Learned estimates of DFT results.

When the junction between Sr0.5Pb0.5Zr0.5Sn0.5O3 and Ba0.5Sr0.5Zr0.25Ti0.75O3, (001) orientation, at the in-plane lattice constant of K0.5Na0.5TaO3 is calculated with an ML model of a dielectric-dependent hybrid with spin–orbit coupling (remark: this method failed a lab check), the valence band lineup (first layer measured from the second layer) is 0.6 eV. When BaTiO3/Sr0.5Ca0.5ZrO3 on Sr0.5Pb0.5Hf0.75Ti0.25O3(001) is calculated with an ML model of a dielectric-dependent hybrid with spin–orbit coupling (remark: this method failed a lab check), the valence band lineup (first layer measured from the second layer) is 0.9 eV. When the junction between β-(InxGa1−x)2O3 (x = 0.125) and β-(AlxGa1−x)2O3 (x = 0.75), (010) orientation, at the in-plane lattice constant of β-AlGaO3 is calculated with an ML model of a dielectric-dependent hybrid with spin–orbit coupling (remark: this method failed a lab check), the valence band lineup (first layer measured from the second layer) is 0.2 eV. We ran an ML model of a dielectric-dependent hybrid with spin–orbit coupling on the junction between SrxCa1−xSnO3 (x = 0.5) and LaGaxIn1−xO3 (x = 0.5), (001) orientation, at the in-plane lattice constant of Sr0.5Pb0.5HfO3 (remark: this method failed a lab check) and found that its valence band lineup (first layer measured from the second layer) is -0.6 eV. When the junction between β-(AlxGa1−x)2O3 (x = 0.25) and β-(AlxIn1−x)2O3 (x = 0.75), (001) orientation, at the in-plane lattice constant of β-In0.25Ga1.75O3 is calculated with an ML model of a dielectric-dependent hybrid with spin–orbit coupling (remark: this method failed a lab check), the valence band lineup (first layer measured from the second layer) is 0.4 eV. We ran an ML model of a dielectric-dependent hybrid with spin–orbit coupling on the junction between BaSnO3 and NaNbO3, (001) orientation, at the in-plane lattice constant of AgNbO3 (remark: this method failed a lab check) and found that its valence band lineup (first layer measured from the second layer) is -0.5 eV. When the junction between Sr0.5Pb0.5Ti0.25Ge0.75O3 and CaSnO3, (001) orientation, at the in-plane lattice constant of SrHf0.25Ti0.75O3 is calculated with an ML model of a dielectric-dependent hybrid with spin–orbit coupling (remark: this method failed a lab check), the valence band lineup (first layer measured from the second layer) is 1.6 eV. We ran an ML model of a dielectric-dependent hybrid with spin–orbit coupling on the junction between β-AlGaO3 and β-Al0.5In0.25Ga1.25O3, (001) orientation, at the in-plane lattice constant of β-Al0.75Ga1.25O3 (remark: this method failed a lab check) and found that its valence band lineup (first layer measured from the second layer) is -0.2 eV. We ran an ML model of a dielectric-dependent hybrid with spin–orbit coupling on β-AlGaO3/β-Al0.75In0.5Ga0.75O3 on β-In0.25Ga1.75O3(001) (remark: this method failed a lab check) and found that its valence band lineup (first layer measured from the second layer) is -0.1 eV. We ran an ML model of a dielectric-dependent hybrid with spin–orbit coupling on BaSnO3/KTa0.5Nb0.5O3 on BaTiO3(001) (remark: this method failed a lab check) and found that its valence band lineup (first layer measured from the second layer) is -0.5 eV. When β-In0.25Ga1.75O3/β-Al0.75In0.5Ga0.75O3 on β-Al0.25In0.25Ga1.5O3(001) is calculated with an ML model of a dielectric-dependent hybrid with spin–orbit coupling (remark: this method failed a lab check), the valence band lineup (first layer measured from the second layer) is -0.1 eV. When the junction between β-AlxIn1−xGaO3 (x = 0.75) and β-Al1.25In0.25Ga0.5O3, (010) orientation, at the in-plane lattice constant of β-Al0.25Ga1.75O3 is calculated with an ML model of a dielectric-dependent hybrid with spin–orbit coupling (remark: this method failed a lab check), the valence band lineup (first layer measured from the second layer) is 0.2 eV. We ran an ML model of a dielectric-dependent hybrid with spin–orbit coupling on the junction between SrxPb1−xTiO3 (x = 0.5) and SrHfO3, (001) orientation, at the in-plane lattice constant of GdScO3 (remark: this method failed a lab check) and found that its valence band lineup (first layer measured from the second layer) is 1.5 eV. We ran an ML model of a dielectric-dependent hybrid with spin–orbit coupling on the junction between PbHfO3 and SrHfxSn1−xO3 (x = 0.75), (001) orientation, at the in-plane lattice constant of SrZr0.5Ti0.5O3 (remark: this method failed a lab check) and found that its valence band lineup (first layer measured from the second layer) is 1.4 eV. We ran an ML model of a dielectric-dependent hybrid with spin–orbit coupling on the junction between Sr0.5Pb0.5Hf0.5Sn0.5O3 and SrHfxTi1−xO3 (x = 0.5), (001) orientation, at the in-plane lattice constant of LaScO3 (remark: this method failed a lab check) and found that its valence band lineup (first layer measured from the second layer) is 0.7 eV. We ran an ML model of a dielectric-dependent hybrid with spin–orbit coupling on the junction between β-AlGaO3 and β-Al1.5In0.25Ga0.25O3, (001) orientation, at the in-plane lattice constant of β-Al0.25Ga1.75O3 (remark: this method failed a lab check) and found that its valence band lineup (first layer measured from the second layer) is 0.2 eV. We ran an ML model of a dielectric-dependent hybrid with spin–orbit coupling on the junction between PbZrxHf1−xO3 (x = 0.25) and SrZrO3, (001) orientation, at the in-plane lattice constant of BaTiO3 (remark: this method failed a lab check) and found that its valence band lineup (first layer measured from the second layer) is 1.2 eV. When the junction between KxNa1−xTaO3 (x = 0.5) and BaxPb1−xHfO3 (x = 0.5), (001) orientation, at the in-plane lattice constant of SrTiO3 is calculated with an ML model of a dielectric-dependent hybrid with spin–orbit coupling (remark: this method failed a lab check), the valence band lineup (first layer measured from the second layer) is -0.9 eV. When the junction between KNbO3 and SrZrO3, (001) orientation, at the in-plane lattice constant of SrHf0.5Ti0.5O3 is calculated with an ML model of a dielectric-dependent hybrid with spin–orbit coupling (remark: this method failed a lab check), the valence band lineup (first layer measured from the second layer) is 0.6 eV. When the junction between KTaxSb1−xO3 (x = 0.5) and PbHfxTi1−xO3 (x = 0.25), (001) orientation, at the in-plane lattice constant of NaNbO3 is calculated with an ML model of a dielectric-dependent hybrid with spin–orbit coupling (remark: this method failed a lab check), the valence band lineup (first layer measured from the second layer) is -1.8 eV. We ran an ML model of a dielectric-dependent hybrid with spin–orbit coupling on the junction between LaAlxSc1−xO3 (x = 0.75) and AgTaO3, (001) orientation, at the in-plane lattice constant of SrTiO3 (remark: this method failed a lab check) and found that its valence band lineup (first layer measured from the second layer) is -0.7 eV. When SrHf0.75Ti0.25O3/KTa0.75Nb0.25O3 on KTa0.75Nb0.25O3(001) is calculated with an ML model of a dielectric-dependent hybrid with spin–orbit coupling (remark: this method failed a lab check), the valence band lineup (first layer measured from the second layer) is -0.2 eV. We ran an ML model of a dielectric-dependent hybrid with spin–orbit coupling on the junction between Ba0.5Ca0.5Hf0.25Ti0.75O3 and AgSbO3, (001) orientation, at the in-plane lattice constant of Sr0.5Pb0.5Hf0.25Ti0.75O3 (remark: this method failed a lab check) and found that its valence band lineup (first layer measured from the second layer) is -0.6 eV. We ran an ML model of a dielectric-dependent hybrid with spin–orbit coupling on the junction between β-AlxIn1−xGaO3 (x = 0.75) and β-Al1.25In0.5Ga0.25O3, (010) orientation, at the in-plane lattice constant of β-Al0.25Ga1.75O3 (remark: this method failed a lab check) and found that its valence band lineup (first layer measured from the second layer) is 0.2 eV. We ran an ML model of a dielectric-dependent hybrid with spin–orbit coupling on the junction between SrZrxSn1−xO3 (x = 0.25) and CaHfO3, (001) orientation, at the in-plane lattice constant of AgNbO3 (remark: this method failed a lab check) and found that its valence band lineup (first layer measured from the second layer) is -0.3 eV. We ran an ML model of a dielectric-dependent hybrid with spin–orbit coupling on the junction between β-Al0.25In0.5Ga1.25O3 and β-Ga2O3, (−201) orientation, at the in-plane lattice constant of β-AlIn0.25Ga0.75O3 (remark: this method failed a lab check) and found that its valence band lineup (first layer measured from the second layer) is 0.4 eV. When the junction between LaScO3 and LaGaxSc1−xO3 (x = 0.5), (001) orientation, at the in-plane lattice constant of Sr0.5Pb0.5TiO3 is calculated with an ML model of a dielectric-dependent hybrid with spin–orbit coupling (remark: this method failed a lab check), the valence band lineup (first layer measured from the second layer) is 0.1 eV. We ran an ML model of a dielectric-dependent hybrid with spin–orbit coupling on the junction between CaSnO3 and PbSnO3, (001) orientation, at the in-plane lattice constant of Ba0.5Pb0.5TiO3 (remark: this method failed a lab check) and found that its valence band lineup (first layer measured from the second layer) is -1.3 eV. When the junction between KxNa1−xSbO3 (x = 0.5) and SrSnxTi1−xO3 (x = 0.5), (001) orientation, at the in-plane lattice constant of SrTiO3 is calculated with an ML model of a dielectric-dependent hybrid with spin–orbit coupling (remark: this method failed a lab check), the valence band lineup (first layer measured from the second layer) is -0.4 eV. When the junction between LaAlxSc1−xO3 (x = 0.5) and YGaxLu1−xO3 (x = 0.75), (001) orientation, at the in-plane lattice constant of PbTiO3 is calculated with an ML model of a dielectric-dependent hybrid with spin–orbit coupling (remark: this method failed a lab check), the valence band lineup (first layer measured from the second layer) is 0.0 eV. When the junction between Sr0.5Pb0.5Ti0.75Ge0.25O3 and PbTiO3, (001) orientation, at the in-plane lattice constant of KTaO3 is calculated with an ML model of a dielectric-dependent hybrid with spin–orbit coupling (remark: this method failed a lab check), the valence band lineup (first layer measured from the second layer) is -0.2 eV. When the junction between SrHfxSn1−xO3 (x = 0.5) and LaScO3, (001) orientation, at the in-plane lattice constant of Sr0.5Ca0.5ZrO3 is calculated with an ML model of a dielectric-dependent hybrid with spin–orbit coupling (remark: this method failed a lab check), the valence band lineup (first layer measured from the second layer) is -0.7 eV.